Neural-network predictions for known or invented materials

Compound  Space group  Method  ωp [eV]
Zr2AlFe6MoRh2  P-4m2, #115  ML-r²SCAN  2.55